| Formula | Space group | System | Functional | Remark | Result |
|---|---|---|---|---|---|
| FrLiCdPo2 | C2/c | - | ML-r²SCAN+rVV10 | - | shear modulus 9.3 GPa |
| glassy P17.1Ge10.1Ba5.6Ca2.1O53.3N11.7 | - | - | ML-r²SCAN+rVV10 | a learned potential made the glass | Young's modulus 58 GPa |
| Ti3Ir2Zn3 | P-62m | - | ML-DFT-r2SCAN | - | energy of formation -0.56 eV/atom |
| Sr12Ga10O27 | P1 | - | ML-r²SCAN+U | - | bulk modulus 86 GPa |
| RbLuF4 | P63 | - | ML-DFT-r2SCAN | - | shear modulus 23.8 GPa |
| Si0.0625Ge0.9375/Si heterostructure (substrate: Si0.75Ge0.25(001)) | - | - | ML-HSE06 with spin–orbit coupling | this method failed a lab check | electron barrier from the first layer into the second -0.52 eV |
| Ni3Si contact on AlGaAs2(001) | - | - | ML-DFT-r2SCAN | - | interface energy 1.31 J/m² |
| V3Mn | Pm-3n | (100) facet | ML-DFT-r2SCAN | - | work function 3.97 eV |
| Ba7Sn(BO3)6 | R-3 | - | ML-DFT-HSE06 | - | electronic permittivity 3.01 |
| Ca3Ga2O6 | I4/mmm | (112) facet | ML-r²SCAN+rVV10 | - | ionization energy 4.74 eV |
| Fm-3m Pt(100) on P-3m1 La2O3(0001) | - | - | ML-r²SCAN+rVV10 | this method failed a lab check | work of separation 1.51 J/m² |
| AlZnGaGeN4 | I-42m | - | ML-DFT-r2SCAN | without LO-TO splitting | top optical phonon 747 cm-1 |